Estimated by a model fitted to DFT

estimated HSE06 gives Cr diffusing interstitially in silicon carbide [P63mc] (4H, charge state +3) a migration barrier of 2.89 eV.
ML-r²SCAN predicts that As diffusing interstitially in germanium dioxide [P42/mnm] (rutile, charge state +3) has a migration barrier of 2.02 eV.
estimated r²SCAN predicts that W diffusing interstitially in zinc sulfide [F-43m] (zinc-blende, charge state +2) has a migration barrier of 1.01 eV.
ML-estimated r²SCAN predicts that diffusion of Si-site Pd via Si vacancies in cobalt disilicide [Fm-3m] (fluorite-type) has a migration barrier of 1.83 eV.